Properties predicted by machine learning

We ran ML-DFT (r2SCAN) on the (010) surface of Ti2Te3S (C2/m) and found that its ΔE_H* (r2SCAN) is 0.12 eV.
When Ti3Fe2Co (210) (#6) is calculated with an ML model of the study of adsorption in HSE06+D4 (starting from r2SCAN's structures), the H adsorption energy (HSE06+D4) is -1.19 eV.
We ran ML-DFT (r2SCAN) on Li3Mn8Sn7C7O44 (201) (#65) and found that its ΔE_H* (r2SCAN) is -2.23 eV.
When the (10-11) surface of Ru3IrSi4 (R3) is calculated with ML-DFT (r2SCAN), the ΔE_O* (r2SCAN) is -0.30 eV.
We ran an ML model of the study of adsorption in HSE06 (starting from r2SCAN's structures) on Hf4Nb4C3Se2N3 (110) (#225) and found that its OH adsorption energy (HSE06) is -1.97 eV.
When Zr4V2Pd2O15 (111) (#25) is calculated with ML-RPBE, the RPBE adsorption energy of Cl is -0.27 eV.
We ran ML-DFT (r2SCAN) on Co3RuO6 (12-32) (#148) and found that its CH3 adsorption energy (r2SCAN) is -0.01 eV.
When Ti5W2Fe2Li6 (0001) (#164) is calculated with ML-RPBE, the RPBE adsorption energy of Cl is -1.98 eV.
When the (102) surface of ClW (I-4) is calculated with ML-RPBE, the RPBE adsorption energy of S is -0.38 eV.
We ran ML-RPBE on Ta2Fe3Be (0001) (#166) and found that its RPBE adsorption energy of H is -0.68 eV.
We ran ML-BEEF-vdW, on RPBE's structures on PdGa6Al (001) (#12) and found that its ΔE_ads of H* (DFT, BEEF-vdW) is 0.20 eV.
When La3AlCoAg3Sn (110) (#139) is calculated with ML-RPBE, the ΔE_ads(CO) at the RPBE level is -1.41 eV.
When the (123) surface of Pd6Zn5As (Immm) is calculated with ML-RPBE, the ΔE_ads(CH3) at the RPBE level is 1.19 eV.
When PdSi9 (10-14) (#166) is calculated with ML-DFT (r2SCAN), the ΔE_S* (r2SCAN) is -1.54 eV.
We ran ML-RPBE on the (041) surface of Ca4PdC2 (Cmcm) and found that its RPBE adsorption energy of N is -0.73 eV.
When LaTe6Pb2 (0001) (#194) is calculated with ML-RPBE, the ΔE_ads(CH3) at the RPBE level is 0.96 eV.
When YAu2Bi3 (11-3) (#12) is calculated with ML-DFT (r2SCAN), the CO adsorption energy (r2SCAN) is -0.67 eV.
We ran an ML model of the study of adsorption in HSE06+D4 (starting from r2SCAN's structures) on Mg2MnNb2O8 (310) (#15) and found that its CO adsorption energy (HSE06+D4) is -0.50 eV.
We ran ML-BEEF-vdW, on RPBE's structures on the (113) surface of MnCuGa2 (P4/mmm) and found that its ΔE_ads of H* (DFT, BEEF-vdW) is -0.03 eV.
When Pd3NpS4 (100) (#223) is calculated with ML-RPBE, the ΔE_ads(CO) at the RPBE level is -0.82 eV.
When Y10Sn4C3 (101) (#139) is calculated with an ML model of the study of adsorption in HSE06 (starting from r2SCAN's structures), the CH3 adsorption energy (HSE06) is -0.41 eV.
When Ga3P4 (001) (#8) is calculated with ML-RPBE, the RPBE adsorption energy of N is 0.55 eV.
When Ag3Ge (001) (#59) is calculated with an ML model of the study of adsorption in HSE06+D4 (starting from r2SCAN's structures), the F adsorption energy (HSE06+D4) is -0.11 eV.
When the (110) surface of Pd2CuAl (Fm-3m) is calculated with ML-RPBE, the RPBE adsorption energy of C is 3.44 eV.